Rough figures, taken from calculations and perturbed at random

compound	case	method	pair binding energy at total charge -2 [eV]
polar orthorhombic HfO2	magnesium on the hafnium site next to zirconium on the hafnium site	approximate HSE06	0.22